# Machine-learning estimates for known or invented materials

[ML-r2SCAN+rVV10 with HSE06 band edges] ML HfS2 on a HfSiS electrode (remark: this method failed a lab check): barrier height Φ_Bn = 0.25 eV
[ML-r2SCAN+rVV10 with HSE06 band edges] monolayer SnO on graphite (remark: this method failed a lab check): barrier height Φ_Bn = 2.38 eV
[ML-r2SCAN+rVV10 with HSE06 band edges] monolayer ZrNCl on ZrSiSe (remark: this method failed a lab check): barrier height Φ_Bn = 0.37 eV
[ML-r2SCAN+rVV10 with HSE06 band edges] monolayer MoS2 on Rh(100) (remark: this method failed a lab check): barrier height Φ_Bn = 0.89 eV
[ML-r2SCAN+rVV10 with HSE06 band edges] ML SnSe2 on a VS2 electrode (remark: this method failed a lab check): barrier height Φ_Bn = 0.50 eV
[ML-r2SCAN+rVV10 with HSE06 band edges] ML PbI2 on a Pt(111) electrode (remark: this method failed a lab check): barrier height Φ_Bn = 0.59 eV
[ML-r2SCAN+rVV10 with HSE06 band edges] ML PdSe2 on a WSi2(110) electrode (remark: this method failed a lab check): barrier height Φ_Bn = 0.87 eV
[ML-r2SCAN+rVV10 with HSE06 band edges] ML BiOCl on a Mg(0001) electrode (remark: this method failed a lab check): barrier height Φ_Bn = -0.46 eV